Approximate values from a learned model for known or invented materials (not simulated directly).

Crystal, Method, Valence-band offset (Y₂Ge₂O₇ minus Al₅C₃N) [eV]
Y₂Ge₂O₇(100)/Al₅C₃N(0001) stack, ML-r2SCAN+rVV10 with HSE06 band edges, -3.7